* Ba0.5Ca0.5TiO3/KTaO3 on LaAlO3(001): an ML model of a dielectric-dependent hybrid+SOC (remark: this method failed a lab check) valence band offset ΔE_v (positive if lower in KTaO₃) 0.52 eV
* Ba₂Sr₅Ca₅Te₁₂ (#2): ML-DFT-r2SCAN (remark: without LO-TO splitting) maximum zone-center phonon frequency (no LO-TO splitting) 182 cm-1